Neural-network predictions for known or invented materials (not first-principles results).

With an ML model of a learned potential, we obtain for amorphous Si₀.₇₉Sr₀.₂₁O₀.₉₉N₀.₅₃ a mass per unit volume of 3.06 g/cm3.
Calculations on glassy silicon-arsenic-sulfur (27 at.% Si, 11 at.% As and 62 at.% S) with an ML model of a learned potential yield a mass per unit volume of 1.90 g/cm3.
Calculations on glassy germanium-silicon-selenium (11 at.% Ge, 9 at.% Si and 80 at.% Se) with an ML model of a learned potential yield a mass per unit volume of 3.73 g/cm3.
Calculations on glassy Al-Si-Y-Ti-O (cation ratio Al:Si:Y:Ti = 40:30:26:4) with an ML model of a learned potential yield a mass per unit volume of 3.36 g/cm3.
Calculations on glassy gallium-antimony-selenium-sulfur (10 at.% Ga, 14 at.% Sb, 21 at.% Se and 55 at.% S) with an ML model of a learned potential yield a mass per unit volume of 3.61 g/cm3.
Calculations on glassy germanium-arsenic-tellurium (35 at.% Ge, 2 at.% As and 63 at.% Te) with an ML model of a learned potential yield a mass per unit volume of 5.34 g/cm3.
Calculations on glassy Sr-Si-Al-O (cation ratio Sr:Si:Al = 47:27:26) with an ML model of a learned potential yield a mass per unit volume of 3.59 g/cm3.
With an ML model of a learned potential, we obtain for glassy Si24.8Ti11.1O48.7N15.4 a mass per unit volume of 2.87 g/cm3.